ML-r²SCAN gives a CaSi$_2$ contact on GaN(0001) a specific interfacial energy of 0.68 J/m^2. ML-r²SCAN predicts that a Pt$_3$Te$_4$ contact on CdS(0001) has a specific interfacial energy of 0.61 J/m^2. ML-r²SCAN+rVV10 predicts that CoAl(110) on NbC(001) (rock salt structure) (remark: this method failed a lab check) has a work of separation of 2.65 J/m^2. ML-r²SCAN+rVV10 predicts that BeIn$_2$Te$_4$ in I$\bar{4}$ (remark: without LO-TO splitting) has an ω$_{max}$(Γ) of 442 1/cm.